Rough figures, taken from calculations and perturbed at random

Y3Al5O12, N(i) [+3], garnet / approximate HSE06 / migration barrier (in all three dimensions) 1.57 eV
BAs, interstitially diffusing N, q = +1, zinc-blende / approximate HSE06 / migration barrier (in all three dimensions) 2.07 eV
SiC, Mn(i) carrying total charge +1, 4H / approximate r2SCAN (remark: The lowest form's or the saddle's largest moves, in the smaller cell and then in HSE06, add up to over 0.8 Å, so HSE06's value is less sure; At the highest saddle the closed shell isn't the lowest electronic state; If the spin changes on the way, to 2 unpaired electrons, the barrier in r2SCAN in the smaller cell could be as low as 3.01 eV; If the spin changes on the way, to 4 unpaired electrons, the barrier in r2SCAN could be as low as 2.41 eV; If the spin changes on the way, to 4 unpaired electrons, the barrier in HSE06 could be as low as 2.28 eV) / energy barrier for diffusion (excluding formation) (within the (0 0 1) plane) 3.58 eV
β-Ga2O3, hafnium replacing a gallium atom paired with nitrogen on the oxygen site / approximate HSE06 / energy released by the reaction Hf_Ga(+1) + N_O(+1) → Hf_Ga–N_O(+2) -0.89 eV
α-Al2O3, Hf on Al's site next to Si on Al's site / approximate HSE06 / binding energy (positive if they attract) (between neutral defects) 3.47 eV
diamond cubic Si (space group Fd-3m), nearest-neighbour pair of the S_Si substitutional defect and the P-on-Si substitution / approximate HSE06 / charge-neutral pair binding energy 1.78 eV
Ge (space group Fd-3m), mobile interstitial Si carrying total charge 0, diamond-cubic / approximate r2SCAN / migration energy (in all three dimensions) 0.37 eV
zinc-blende GaAs (space group F-43m), Mg on Ga's site next to Si on As's site / approximate HSE06 / neutral binding energy 0.63 eV
Ta (space group Im-3m), In migration by the vacancy mechanism, bcc, on Ta's site, paired with a vacancy of Ta / approximate r2SCAN / migration barrier (in all three dimensions) 0.34 eV
wurtzite AlN, Hf on Al's site next to Zn on Al's site / approximate HSE06 / ε(+1/0) above the valence band maximum 0.14 eV
monoclinic ZrO2, Al_Zr-Ca_Zr complex / approximate HSE06 (remark: the host may rearrange around Al_Zr–Ca_Zr(+1); a lower state of Al_Zr–Ca_Zr(+1) may be missing; the host may rearrange around Al_Zr(+1); the host may rearrange around Ca_Zr(0)) / binding energy (attraction positive) for Al_Zr(+1) + Ca_Zr(0) → Al_Zr–Ca_Zr(+1) 1.21 eV
α-quartz SiO2, C_O-Cu_i complex / approximate HSE06 / binding energy when E_F lies at mid-gap 1.6 eV
fluorite CaF2, Y_Ca-V_Ca complex / approximate HSE06 / energy gain upon Y_Ca(+1) + v_Ca(-2) → Y_Ca–v_Ca(-1) 1.14 eV
HfZrO4 (space group Pc), H at an interstitial site and the H_i defect side by side, an ordered alloy / approximate HSE06 / binding energy of the -2 complex 0.61 eV
2H-MoS2 (space group P63/mmc), Mo vacancy and a single Ti atom replacing Mo side by side / approximate HSE06 (remark: Ti_Mo–v_Mo(-3) may not be converged) / transition level above valence band (-2/-3) 1.03 eV
polar orthorhombic HfO2, complex of Sc substituting for Hf and a Ti atom occupying a Hf site / approximate HSE06 (remark: some electrons of Sc_Hf–Ti_Hf(-6) may be the host's own; Sc_Hf–Ti_Hf(-6) may not be converged) / -3/-6 level relative to the VBM 6.11 eV